Subject: PdMoO2 ML-estimated electrical resistivity
Hi, the value is 1.00 μΩ cm.